Estimates for ideal, clean interfaces

ML-r²SCAN+rVV10 run on I4/mmm TiGa3 (112) on a Cmcm MgTi2O5 (110) substrate (remark: this method failed a lab check: work of separation) finished: work of separation per unit area = 1.33 J/m²
ML-r²SCAN+rVV10 run on Fm-3m LaSb(100) on P42/mnm RuO2(101) finished: work of separation per unit area = 1.63 J/m²
ML-r²SCAN+rVV10 run on P-4m2 InGaAs2 (001) [zincblende (100)] on a P63/mmc SrCuAs (10-10) substrate finished: work of separation per unit area = 1.24 J/m²
ML-r²SCAN+rVV10 run on Pb(111) on BiOCl(001) (matlockite structure) (remark: this method failed a lab check: a work of adhesion's change between two substrates) finished: interface separation energy = 0.33 J/m²
ML-r²SCAN+rVV10 run on Zn (0001)/MoO2 (100) (tugarinovite type) (remark: this method has passed no lab check, and failed one on pairs that react) finished: interface separation energy = 0.76 J/m²
ML-r²SCAN+rVV10 run on I4/mmm TiAl3 (001) on a Fm-3m LiF (100) substrate (remark: this method failed a lab check: work of separation) finished: work of separation per unit area = 0.69 J/m²
ML-r²SCAN+rVV10 run on P63/mmc MoS2(0001) on C2/m In2Si2O7(110) finished: work of separation per unit area = 0.37 J/m²
ML-r²SCAN+rVV10 run on Im-3m Ta (110) on a Fm-3m Ir (111) substrate finished: work of separation per unit area = 6.3 J/m²
ML-r²SCAN+rVV10 run on R-3m NaLuS2 (10-14) on a F-43m YPtSb (110) substrate finished: work of separation per unit area = 0.8 J/m²
ML-r²SCAN+rVV10 run on P63/mmc AgCoO2 (0001) on a P42/mnm TiO2 (110) substrate finished: work of separation per unit area = 0.94 J/m²
ML-r²SCAN+rVV10 run on Cmcm ZrGe2 (010) on a Fm-3m CeO2 (110) substrate (remark: this method failed a lab check: work of separation) finished: work of separation per unit area = 2.75 J/m²
ML-r²SCAN+rVV10 run on Bi (0001)/LaScO3 (100) (orthorhombic perovskite type) (remark: this method failed a lab check: a work of adhesion's change between two substrates) finished: interface separation energy = 0.44 J/m²